Machine-learning estimates, not calculations

Formula, Method, Remark, W_sep [J m-2]
MoSi2 (001) [I4/mmm]/HfB2 (0001) [P6/mmm] stack, ML-r2SCAN+rVV10, -, 4.95
Fe (110) [Im-3m]/CaSnO3 (01-12) [R-3] stack, ML-r2SCAN+rVV10, this method failed a lab check: work of separation, 1.83
P42/mmc PtS(101) on Fm-3m MnO(100), ML-r2SCAN+rVV10, -, 0.92
LaNi2 (100) [Fd-3m]/TbMg (100) [Pm-3m] stack, ML-r2SCAN+rVV10, -, 2.74
BaBiO3 (10-1) [C2/m]/Zn2SnO4 (010) [Imma] [spinel (110)] stack, ML-r2SCAN+rVV10, -, 1.64
V3Sb (100) [Pm-3n]/TiAl3 (001) [I4/mmm] stack, ML-r2SCAN+rVV10, -, 3.32
Ti3Al (20-21) [P63/mmc]/NbAs2 (10-1) [C2/m] stack, ML-r2SCAN+rVV10, -, 3.49
SrPd5 (11-21) [P6/mmm]/RbLaSe2 (0001) [R-3m] stack, ML-r2SCAN+rVV10, this method failed a lab check: work of separation, 0.47
PbF2 (111) covered by Ca (111), ML-r2SCAN+rVV10, this method failed a lab check: a work of adhesion's change between two substrates, 1.06
KBr (110) covered by Pt3Sn (111), ML-r2SCAN+rVV10, this method failed a lab check: a work of adhesion's change between two substrates, 0.55
TmTl (100) [Pm-3m]/AuSn (10-10) [P63/mmc] stack, ML-r2SCAN+rVV10, -, 2.51
YSe (100) [Fm-3m]/LaMg2 (110) [Fd-3m] stack, ML-r2SCAN+rVV10, -, 1.08
Au (111) [Fm-3m]/RbHoO2 (0001) [R-3m] stack, ML-r2SCAN+rVV10, this method failed a lab check: work of separation, 0.51
Ni (110) [Fm-3m]/Cu3Au (111) [Pm-3m] stack, ML-r2SCAN+rVV10, -, 3.28
CuInS2 (103) [I-42d]/AgCoO2 (0001) [P63/mmc] stack, ML-r2SCAN+rVV10, -, 1.64
Zr2InN (0001) [P63/mmc]/FeP2 (001) [Pnnm] stack, ML-r2SCAN+rVV10, this method failed a lab check: work of separation, 4.28
PdGa (110) [P213]/YB2 (10-11) [P6/mmm] stack, ML-r2SCAN+rVV10, -, 2.83
Sr3Sn2O7 (100) [Cmcm]/MgS (100) [Fm-3m] stack, ML-r2SCAN+rVV10, -, 0.64
Pnma ZrGe(001) on F-43m CdS(110), ML-r2SCAN+rVV10, this method failed a lab check: work of separation, 1.19
F-43m LiZnN(110) on Pmc21 ScAlN2(110) [wurtzite (10-10)], ML-r2SCAN+rVV10, -, 2.37
Cmcm ScGe(111) on I4/m Ga2Te5(121), ML-r2SCAN+rVV10, this method failed a lab check: work of separation, 1.09
Al (111) [Fm-3m]/MgNb2O6 (010) [Pbcn] stack, ML-r2SCAN+rVV10, this method failed a lab check: work of separation, 1.14
Fm-3m Al(111) on P-62m Pd2Si(0001), ML-r2SCAN+rVV10, -, 2.76
Mg (10-11) [P63/mmc]/TiO (20-1) [C2/m] stack, ML-r2SCAN+rVV10, -, 1.53